| formula | symmetry | functional | estimated Eg [eV] |
|---|---|---|---|
| Na3Zr2NiRu2O13 | P3m1 | ML-HSE06 | 0.13 |